Estimated by a model fitted to DFT

With ML-HSE06, we obtain for a complex of lithium in place of one aluminum atom and a hydrogen atom at an interstitial site in θ-Al2O3 (remark: shallow levels aren't counted) a (+1/0) level measured from the valence band maximum of 0.57 eV. Calculations on vanadium in an interstitial position adjacent to a Pd substitutional on Si in β-SiC with estimated HSE (remark: shallow levels aren't counted) yield an E$_{CBM}$ - E(0/−) of 0.21 eV. Calculations on a complex of manganese on the aluminum site and a Zn_Al substitution in wurtzite AlN (P63mc) with estimated HSE06 (remark: shallow levels aren't counted) yield a transition level above valence band (-1/-2) of 3.01 eV. Calculations on Ru interstitial, q = 0 in HfO2 (monoclinic) with estimated r2SCAN yield a kinetic barrier to long-range diffusion of 2.64 eV. With surrogate HSE06, we obtain for the Cu_B-Hf_B pair in cubic BAs (F-43m) a pair binding energy at total charge 0 of 0.57 eV. With surrogate HSE06, we obtain for F on the O site next to interstitial F in β-Ga2O3 an energy released by the reaction F_O(+1) + F_i(0) → F_O–F_i(+1) of 0.3 eV. Calculations on S on C's site next to interstitial N in C (Fd-3m) with surrogate HSE06 yield a binding energy (positive if they attract) (S_C(+1) + N_i(0) → S_C–N_i(+1)) of 3.43 eV.